Estimates for ideal, clean interfaces

1. Pnma Ru4Si3(010) on C2/c BiO2(100): surrogate r²SCAN+rVV10 (remark: this method failed a lab check: work of separation) separation work 1.25 J/m2
2. film of half-Heusler NdPdBi (110) on cubic BaSnO3 (110): surrogate r²SCAN+rVV10 separation work 1.94 J/m2
3. film of orthorhombic ZrSi (010) on hexagonal ZrNi3 (10-11): surrogate r²SCAN+rVV10 separation work 4.66 J/m2
4. film of hexagonal Be (0001) on triclinic Bi4O7 (010): surrogate r²SCAN+rVV10 (remark: this method failed a lab check: work of separation) separation work 1.04 J/m2